Estimates, from a fitted model

Table. ML-estimated bandgap [eV].
Cs₂La₂Sb₂S₉ | 2.44
ZnScNO | 2.98
In₀.₄₅Ga₀.₈As₀.₅₅P₀.₂ | 0.79
RbTcS4 | 1.69
Sc₀.₉₉Y₀.₀₁SeBO₂ | 2.79
As2BaO7Sr (Immm) | 4.76
Sr₃Cu₂(ClO₂)₂ | 1.45
Rh₀.₅Sc₀.₅HoO₃ | 2.45
Rb2PtO2 | 2.05
gallium oxide bromide | 4.35
cuprous phosphate (No. 31) | 2.37
Mn₁.₉₂Zn₀.₀₈FeSbO₆ | 1.73
Cu₁.₉₇Zn₀.₉₈Ge₀.₀₈₇₃Sn₀.₀₀₂₇Si₀.₉₃Se₄ | 2.06
Na₂SrS₂O₈ | 7.51
sodium orthophosphate | 6.14
PbS₀.₉₇Se₀.₀₃ | 0.43